Values estimated by a neural network (not simulated directly)

We ran ML-r2SCAN with HSE06 band edges on Ti3Pt5 on Ga2AsP(110) (remark: this method failed a lab check) and found that its n-type barrier height is 0.99 eV.